a-Ga-Al-O (cation ratio Ga:Al = 61:39) by ML-r²SCAN+rVV10 (remark: a learned potential made the glass) → density (d) 4.48 g/cc
amorphous bismuth aluminum titanium oxide (Bi$_{0.57}$Al$_{0.36}$Ti$_{0.07}$O$_{1.535}$) by ML-r²SCAN+rVV10 (remark: a learned potential made the glass) → density (d) 6.84 g/cc
amorphous Ti51Ta34Ba15 oxide by ML-r²SCAN+rVV10 (remark: a learned potential made the glass) → density (d) 5.71 g/cc
amorphous Zr-Cu-W-La alloy (10 at.% Cu, 9 at.% W and 6 at.% La, balance Zr) by ML-r2SCAN meta-GGA (remark: a learned potential made the glass) → density (d) 7.48 g/cc
amorphous Al82Zn12P6 oxide by ML-r²SCAN+rVV10 (remark: a learned potential made the glass) → density (d) 3.31 g/cc
amorphous Al65La18Zr17 oxide by ML-r²SCAN+rVV10 (remark: a learned potential made the glass) → density (d) 4.32 g/cc
amorphous magnesium silicon aluminum potassium oxide (Mg$_{0.29}$Si$_{0.26}$Al$_{0.23}$K$_{0.22}$O$_{1.265}$) by ML-r²SCAN+rVV10 (remark: a learned potential made the glass) → density (d) 2.55 g/cc
amorphous Fe64Co21Te10P5 by ML-r2SCAN meta-GGA (remark: a learned potential made the glass) → density (d) 7.70 g/cc